Properties predicted by machine learning for materials that may not exist (not calculations)

47.1Lu2O3-52.9HfO2 glass (mol%) by ML-r2SCAN (remark: a learned potential made the glass) -> static dielectric constant 16.6
NiMoN2 (R3m), (11-20) surface by ML-RPBE -> adsorption energy of H by RPBE -0.76 eV
Li4Zn3S5 (P-4m2, No. 115), Br-on-S substitution by an ML model of the study of a defect (r2SCAN, against HSE06's band edges) (remark: further charges may be stable) -> defect's formation energy in mid-gap, under the growth that favours it 0.29 eV
ZrTaVO6 (P42nm, No. 102) by ML-HSE06 -> electronic permittivity 4.77
ScAlZn2Cl2O12 (P-31c) by ML-r2SCAN+rVV10 -> bulk modulus 138 GPa
junction between In0.5Ga0.5As0.25P0.75 and Hg0.25Zn0.1875Mg0.5625S, strained to GaAs (001) by ML-HSE06+SOC (remark: this method failed a lab check) -> electron barrier from the first layer into the second -0.20 eV
a-Si0.9Ta0.1O1.25N0.53 gate dielectric on GaN by ML-r2SCAN with hybrid band edges (remark: a learned potential made the glass; this method failed a lab check) -> electron barrier 2.68 eV
ZnAl2S4 (I-4, No. 82), antisite S on the Zn sublattice by ML-DD-RSH-CAM (remark: further charges may be stable) -> transition level above valence band (+1/0) 1.27 eV